crystal, symmetry, system, functional, remark, result
Ag2MgGeO4, P2/m, "V_Ge[0] defect, Ge-rich", ML-r²SCAN, -, ΔE_f 9.0 eV
Zn2P2Se6, R-3, -, ML-HSE06, -, electronic contribution to the dielectric constant 7.3
SrHf0.5Ti0.5O3/AgNbO3 interface (substrate: Na0.5Ag0.5SbO3(001)), -, -, an ML model of a dielectric-dependent hybrid + SOC, this method failed a lab check, valence-band edge of the first layer above that of the second layer -1.1 eV
V4SiSe8, F-43m, -, ML-r²SCAN, without LO-TO splitting, highest-frequency Γ mode without LO–TO splitting 369 1/cm
C49-TiSi2 on F-terminated diamond(110), -, -, ML-r2SCAN with HSE06 band edges, this method failed a lab check, electron barrier height 0.9 eV
K8Ba7Cu8O15, Pm, -, ML-r²SCAN, -, estimated band gap 2.0 eV
Ca3P6O6N8, P-3, -, ML-DD-r2SCANH with spin-orbit coupling, -, estimated band gap 7.2 eV
BaCoSn, P4/nmm, -, ML-r2SCAN+rVV10, -, estimated band gap 0.0 eV
monolayer InSe on ZrN(100), -, -, ML-r2SCAN+rVV10, -, unrelaxed work of separation W_sep 1.7 J/m²
C13H19ClINO, P-1, -, ML-r2SCAN+rVV10, -, bulk modulus K 11 GPa
RhPd4Pt3, Pmm2, (110) surface, ML-r²SCAN, -, surface energy 1.8 J/m²
MgAlF5, P2_12_12_1, -, ML-HSE06, -, estimated band gap 9.9 eV
Nb3Te4 (11-20)/SiC (111)B [F-43m] junction, -, -, ML-r2SCAN+rVV10, this method failed a lab check, work of separation W_sep 1.7 J/m²
Ni5Ga(111), C2/m, -, ML-r²SCAN, -, E_vac − E_F 4.6 eV
In0.1875Al0.8125As0.375Sb0.625/In0.3125Ga0.6875P on In0.375Al0.625As(001), -, -, ML-HSE06 + SOC, this method failed a lab check, conduction-band edge of the second layer above that of the first layer -0.3 eV
amorphous Nb0.56Ti0.31Zr0.13O2.28, -, -, ML-r2SCAN+rVV10, a learned potential made the glass, formation energy per atom -3.1 eV atom⁻¹